compound, space group, case, method, remark, result
Cs3InN2, Immm, -, ML-HSE06, -, estimated VBM–CBM gap 1.27 eV
MgIn2Pd4Rh, R-3m, -, ML-r2SCAN, -, E_f -0.54 eV/atom
InNbO48Si15Ti7, P1, V_O defect, ML-DD-RSH-CAM, further charges may be stable, (+/0) donor level above the valence band 5.47 eV
yttrium vanadium oxide (YVO4), P21/c, O_i defect, ML-r2SCAN with HSE06 band edges, further charges may be stable, (+/0) donor level above the valence band 1.35 eV
manganese strontium oxide (Mn2SrO4), I41/amd, "interchange of one Mn atom and one Sr atom, charge: 0", ML-r2SCAN, -, formation energy of a pair of neighbouring anti-site defects 3.52 eV
lanthanum yttrium gallium germanide (La4Y7Ga21Ge12), R-3c, -, ML-r2SCAN, -, plasma frequency ω_p 2.46 eV
"K0.5Na0.5Nb0.5Sb0.5O3/KNbO3 heterojunction, strained to KTaO3 (001)", -, -, an ML model of a dielectric-dependent hybrid+SOC, this method failed a lab check, valence band lineup (K0.5Na0.5Nb0.5Sb0.5O3 measured from KNbO3) -0.38 eV
"cubic SrN2O6(111) on top of cubic Si(110), lattice match 2", -, -, ML-r2SCAN+rVV10 with HSE06 band edges, -, valence band lineup (SrN2O6 measured from Si) -4.70 eV
rubidium protactinium tin telluride (Rb3PaSn2Te6), C2/m, (10-1) face, ML-r2SCAN+rVV10, -, ionization potential (IP) 4.18 eV
Au3In in contact with SiGe(001), -, -, ML-r2SCAN, -, interface energy 0.44 J m⁻²
As2Cr3Te7TiY3, I-4m2, -, ML-r2SCAN, -, modulus of elasticity in shear 32.2 GPa
barium actinium beryllium sulfide (BaAc2BeS5), I4/mcm, -, ML-r2SCAN, -, effective hole mass 0.85 m_0
TaRu on CdS(10-10), -, -, ML-r2SCAN, -, interface energy 0.33 J m⁻²
strontium calcium thallium arsenide (Sr9Ca3Tl4As12), P-1, -, ML-r2SCAN+rVV10, -, r2SCAN-BTE orientationally averaged lattice thermal conductivity at 300 K in the isotopically pure limit 0.87 W/m-K
hexagonal Ti(0001)/fcc Ni(110) junction, -, -, ML-r2SCAN+rVV10, this method failed a lab check, W_sep 5.35 J m⁻²
largely disordered Zn3Zr on amorphous HfSiO4 with 4.5 O/nm² between them, -, -, ML-r2SCAN, a learned potential made the glass; this method failed a lab check, EWF 4.31 eV